ML-r2SCAN on a learned potential's paths predicts that O migration by the vacancy mechanism in Mg13GeO12 (space group P63/mmc) (path: the easiest) has an activation barrier for hopping of 2.49 eV. ML-r2SCAN on a learned potential's paths predicts that Sr vacancy (Vac_Sr) diffusion in orthorhombic strontium nickel germanide Sr2NiGe3 (space group Pmm2) (path: the easiest) has an activation barrier for hopping of 1.41 eV. ML-r2SCAN on a learned potential's paths predicts that O vacancy (Vac_O) diffusion in monoclinic lanthanum tin oxide La3SnO3 (space group C2/m) (path: the easiest) has an activation barrier for hopping of 1.18 eV. ML-r2SCAN+rVV10 on a learned potential's paths gives interstitial K (K_i) diffusion in monoclinic KThSe2F (space group P21/m) (ion charge: 1, path: the easiest) an activation barrier for hopping of 0.23 eV. ML-r2SCAN+rVV10 on a learned potential's paths gives Mg migration by the interstitial mechanism in K2MgSiS4 (space group I-42m) (charge: 1, path: the easiest) an activation barrier for hopping of 0.55 eV. ML-HSE06 on a learned potential's paths gives Na vacancy (Vac_Na) diffusion in triclinic Na7Sc7BTe14Se (space group P1) (ion charge: 2, path: the easiest) an activation barrier for hopping of 0.54 eV. ML-r2SCAN on a learned potential's paths predicts that Ge migration by the vacancy mechanism in V5Ge6 (space group Cmmm) (path: the easiest) has an activation barrier for hopping of 0.46 eV. ML-r2SCAN on a learned potential's paths gives Sr vacancy (Vac_Sr) diffusion in orthorhombic strontium zinc oxide SrZn3O4 (space group Pmn21) (ion charge: 3, path: the easiest) an activation barrier for hopping of 1.11 eV.